Values estimated by a neural network for materials that may not exist (not first-principles results):

ML-r²SCAN+rVV10 with HSE06 band edges run on Ba2SnO4(001)/HfO2(101) (I41/amd) heterojunction finished: valence offset (film less substrate) = 0.55 eV
ML-r²SCAN run on Y6Fe2Bi (Fd-3m, #227) finished: plasma frequency = 1.46 eV
ML-r²SCAN with HSE06 band edges run on CaAg2O4 (Pbcm, #57), molybdenum substituting for silver, in the growth environment that most promotes this defect (remark: further charges may be stable) finished: formation energy with Fermi level in mid gap = 2.21 eV
ML-r²SCAN+rVV10 run on (In2O3)0.333(GeO2)0.36(SnO2)0.187(SiO2)0.12 glass (remark: a learned potential made the glass) finished: Young's modulus = 96 GPa
ML-r²SCAN run on La3Ag4 (I4/mmm, #139), (001) surface finished: adsorption energy of F by r2SCAN = -2.63 eV
ML-r²SCAN with HSE06 band edges run on GaN(000-1)–Ta3B4 interface (remark: this method failed a lab check) finished: electron barrier = 0.55 eV
ML-r²SCAN run on crystalline Ta3Pb/a-Al2O3 interface, with 7 interfacial O atoms per nm² (remark: a learned potential made the glass; this method failed a lab check) finished: effective work function = 4.20 eV
ML-r²SCAN+rVV10 with HSE06 band edges run on Fd-3m La2Zr2O7(110) on P-4m2 InGaP2(100) [zincblende (110)] finished: valence offset (film less substrate) = -2.63 eV